# Surrogate-model predictions (not calculations)

Calculations on the ML WSe2–amorphous Hf0.5Y0.5O1.5N0.17 interface with ML-r²SCAN with hybrid band edges (remark: a learned potential made the glass; this method failed a lab check) yield a conduction band offset (barrier for electrons) of 2.38 eV. Calculations on the GaN–amorphous In2O3 interface with ML-r²SCAN with hybrid band edges (remark: a learned potential made the glass; this method failed a lab check) yield a conduction band offset (barrier for electrons) of -1.71 eV. With ML-r²SCAN with hybrid band edges, we obtain for the Ge–amorphous MgTiO3 interface (remark: a learned potential made the glass; this method failed a lab check) a conduction band offset (barrier for electrons) of 1.81 eV. With ML-r²SCAN with hybrid band edges, we obtain for amorphous Bi1O1.29N0.14 on Si3Ge (remark: a learned potential made the glass; this method failed a lab check) a conduction band offset (barrier for electrons) of 0.25 eV.